Compound	Space group	Case	Functional	Remark	Result
BaB2H8	I-42d	-	ML-r²SCAN	-	ΔHf -0.41 eV per atom
Hg3Ni6Mg6Te10Se5 (111)	Amm2	from the bulk band edges	ML-HSE06	-	E_vac − E_VBM 5.49 eV
AlNa4NH4	P3m1	-	ML-r2SCAN+rVV10 and HSE06	-	ε∞ 3.01
Nb6Al23Ge21Pd28	I4/mmm	(001) surface	ML-r²SCAN	-	work function φ 4.73 eV
Pb(111) on HfSi(111) (FeB structure)	-	-	ML-r2SCAN+rVV10	this method failed a lab check	separation work 1.38 J/m2
SnLa	Imma	lanthanum–tin anti-site defect pair, charge: 0	ML-r²SCAN	-	energy cost of swapping two nearby atoms 2.68 eV
Bi5NiTi10	I422	-	ML-r²SCAN	-	estimated VBM–CBM gap 0.00 eV
junction between In0.1875Al0.125Ga0.6875As and In0.3125Al0.6875As0.9375P0.0625, (001) orientation, at the in-plane lattice constant of InP	-	-	ML-HSE06+SOC	this method failed a lab check	conduction band step from In0.1875Al0.125Ga0.6875As to In0.3125Al0.6875As0.9375P0.0625 0.57 eV
amorphous Zr77Ba23 oxide	-	-	ML-r2SCAN with HSE06's shift	a learned potential made the glass; this method failed a lab check	estimated Tauc bandgap Eg 5.23 eV
AcSeO4Cl	P-1	-	ML-r²SCAN	-	estimated VBM–CBM gap 4.23 eV
K3DyAs2S8	C2/c	interstitial H	an ML model of the study of a defect (r2SCAN+rVV10, against HSE06's band edges)	further charges may be stable	defect formation enthalpy at mid-gap EF under the growth conditions most favourable to the defect 1.19 eV
HgMnTe2	R3m	at 300 K	ML-r2SCAN+rVV10	-	phonon thermal conductivity of the isotopically pure crystal 0.92 W/m-K